Properties predicted by machine learning for possibly hypothetical materials

Calculations on cubic Ni₂MgGe in Fm3̄m with ML-r2SCAN meta-GGA yield a reflectivity for light of wavelength 633 nm of 37.9 %.
Calculations on rhombohedral In₆AsO₁₂ in R3̄ with ML-r2SCAN meta-GGA yield a reflectivity for light of wavelength 633 nm of 8.5 %.